Within ML-HSE06, In2VSe4 (P-3m1) is found to have an estimated VBM–CBM gap of 0.96 eV.
Within ML-HSE06+D3, Tl2SrTe2 (R-3m) is found to have an estimated VBM–CBM gap of 1.41 eV.
Cu2HgGeS4 (I-4) was studied in ML-HSE06, where its estimated VBM–CBM gap equals 1.22 eV.
Within ML-HSE06, Ca4TiTa3N8 (R-3m) is found to have an estimated VBM–CBM gap of 0.00 eV.
PdNb3F18 (R-3) was studied in ML-HSE06, where its estimated VBM–CBM gap equals 3.02 eV.
In17PaMo2OsS36 (P1) was studied in ML-HSE06, where its estimated VBM–CBM gap equals 1.14 eV.
As3GaSe6 (Cmc21) was studied in ML-HSE06, where its estimated VBM–CBM gap equals 1.63 eV.
Lu72TeO71N24 (Cm) was studied in ML-HSE06, where its estimated VBM–CBM gap equals 2.91 eV.
Within ML-HSE06, Sc3ZrRh4BiTe3 (P-43m) is found to have an estimated VBM–CBM gap of 1.15 eV.
Au2GeTe3 (Imm2) was studied in ML-HSE06, where its estimated VBM–CBM gap equals 0.00 eV.
Cs3RbTl2Br6 (C2/m) was studied in ML-HSE06, where its estimated VBM–CBM gap equals 4.55 eV.
Within ML-HSE06, Ca2LaCeO6 (R-3) is found to have an estimated VBM–CBM gap of 3.32 eV.
Within ML-HSE06, Na2H3IO6 (R3) is found to have an estimated VBM–CBM gap of 4.54 eV.
Within ML-HSE06, PaOIAu2 (C2/m) is found to have an estimated VBM–CBM gap of 0.00 eV.
Within ML-HSE06, C7H4O2ClF (P-1) is found to have an estimated VBM–CBM gap of 3.94 eV.
Within ML-HSE06, TmAsSe3 (Pnma) (remark: 4f levels left out) is found to have an estimated VBM–CBM gap of 1.02 eV.
BSF (P-3m1) was studied in ML-HSE06, where its estimated VBM–CBM gap equals 4.36 eV.
Within ML-HSE06, Li4Y3BiS8 (R-3m) is found to have an estimated VBM–CBM gap of 2.88 eV.
Within ML-HSE06, BaW2P2Se2 (Pmm2) is found to have an estimated VBM–CBM gap of 0.56 eV.
Within ML-HSE06, Rb4YNp3S8 (R-3m) is found to have an estimated VBM–CBM gap of 1.31 eV.
TiPoO4 (Cmc21) was studied in ML-HSE06, where its estimated VBM–CBM gap equals 3.81 eV.
Pr3HfP2F7 (Pnma) was studied in ML-HSE06 (remark: 4f levels left out), where its estimated VBM–CBM gap equals 1.42 eV.
NiMo17S36 (Amm2) was studied in ML-HSE06+D3, where its estimated VBM–CBM gap equals 0.50 eV.
Within ML-HSE06, MnFe2As15Rh6 (F-43m) is found to have an estimated VBM–CBM gap of 0.00 eV.